Machine-learning estimates, not calculations

formula & functional & remark & W$_{sep}$ [J/m²] \\
\hline
δ-Ni$_{2}$Si(001)/hexagonal AuSn(0001) interface & ML-estimated r²SCAN+rVV10 & - & 2.8 \\
hexagonal LiPd(10$\bar{1}$0)/orthorhombic palladium monosilicide (111) interface & ML-estimated r²SCAN+rVV10 & - & 3.5 \\
hexagonal carbon(0001)/rhombohedral KErTe$_{2}$(10$\bar{1}$1) interface & ML-estimated r²SCAN+rVV10 & this method failed a lab check: work of separation & 0.2 \\
CsCl-type SmRh(111)/zinc-blende zinc telluride (111)A interface & ML-estimated r²SCAN+rVV10 & this method failed a lab check: work of separation & 1.8 \\